cubic MgSe2 (space group Pa-3, #205), I_Se, in the growth that favours it most by ML-r²SCAN with HSE06 band edges (remark: further charges may be stable) => defect formation energy E^f for a mid-gap Fermi level 2.11 eV
CsAlSi3As4 (space group P2), interstitial F by an ML model of the study of a defect (r²SCAN+rVV10, against HSE06's band edges) (remark: further charges may be stable) => defect formation enthalpy at mid-gap E_F under the growth conditions most favourable to the defect 1.42 eV
pucherite (bismuth vanadate), Cr_V, in the growth that favours it most by ML-r²SCAN with HSE06 band edges (remark: further charges may be stable) => defect formation energy E^f for a mid-gap Fermi level 0.15 eV
WMoS4 (space group Amm2), Ni on W's site, in the growth that favours it most by ML-r²SCAN+rVV10 with HSE06 band edges (remark: further charges may be stable) => defect formation energy E^f for a mid-gap Fermi level 2.77 eV
Mg2GeSe4 (space group Pnma), Al on Mg's site by an ML model of the study of a defect (r²SCAN, against HSE06's band edges, with one trapped carrier's self-interaction removed) (remark: further charges may be stable) => defect formation enthalpy at mid-gap E_F under the growth conditions most favourable to the defect 0.38 eV
orthorhombic BFN2Sr2 (space group Pnma, #62), Na_Sr, in the growth that favours it most by ML-r²SCAN with HSE06 band edges (remark: further charges may be stable) => defect formation energy E^f for a mid-gap Fermi level 1.21 eV
MgCd2ZnSe4 (space group I-4), Al on Zn's site, in the growth that favours it most by ML-r²SCAN+rVV10 with HSE06 band edges (remark: further charges may be stable) => defect formation energy E^f for a mid-gap Fermi level -0.57 eV
trigonal AsGaGe4 (space group P3m1, #156), V_Ge, in the growth that favours it most by ML-r²SCAN with HSE06 band edges (remark: further charges may be stable) => defect formation energy E^f for a mid-gap Fermi level 2.14 eV
monoclinic BeGePSb (space group Cc, #9), Be_Ge, in the growth that favours it most by ML-r²SCAN with HSE06 band edges (remark: further charges may be stable) => defect formation energy E^f for a mid-gap Fermi level 0.60 eV
BaMg2P2 (space group P-3m1), La on Ba's site, in the growth that favours it most by ML-r²SCAN+rVV10 with HSE06 band edges (remark: further charges may be stable) => defect formation energy E^f for a mid-gap Fermi level -0.55 eV
triclinic ordered In0.875Al0.125As (space group P-1, #2), Pm_In, in the growth that favours it most by ML-r²SCAN with HSE06 band edges (remark: further charges may be stable) => defect formation energy E^f for a mid-gap Fermi level 1.69 eV
tetragonal zinc gallium selenide (space group I-4, #82), Li_Ga, in the growth that favours it most by ML-r²SCAN with HSE06 band edges (remark: further charges may be stable) => defect formation energy E^f for a mid-gap Fermi level 1.08 eV